Machine-learning estimates, not calculations

estimated r2SCAN+rVV10 predicts that P2/c InTaO4(010) on C2/c Ta2O5(111) has a work of separation of 1.8 J/m².